Surrogate-model predictions

surrogate r²SCAN+rVV10 run on Nb2Se (100)/LiTl (110) junction finished: interfacial work of separation = 1.37 J m⁻²
surrogate r²SCAN+rVV10 run on NiMnSb (111)/Cu (110) junction finished: interfacial work of separation = 3.33 J m⁻²
surrogate r²SCAN+rVV10 run on Pd3Sn (111)/YPt3 (100) junction finished: interfacial work of separation = 3.28 J m⁻²
surrogate r²SCAN+rVV10 run on Pd (100)/ZrNi3 (10-10) junction finished: interfacial work of separation = 4.5 J m⁻²
surrogate r²SCAN+rVV10 run on VTc (110)/TeO3 (12-32) junction (remark: this method failed a lab check: work of separation) finished: interfacial work of separation = 5.32 J m⁻²
surrogate r²SCAN+rVV10 run on P4/mbm V3B2(201) on I4/mcm KN3(112) (remark: this method failed a lab check: work of separation) finished: interfacial work of separation = 0.95 J m⁻²
surrogate r²SCAN+rVV10 run on Im-3m Cr(100) on Fm-3m SrCl2(111) (remark: this method failed a lab check: work of separation) finished: interfacial work of separation = 0.38 J m⁻²
surrogate r²SCAN+rVV10 run on VNi3 (001)/PdCoO2 (0001) junction finished: interfacial work of separation = 6.11 J m⁻²